crystal & space group & functional & shear modulus [GPa] \\
\hline
GdLa2O3 & Immm & ML-r2SCAN meta-GGA & 65 \\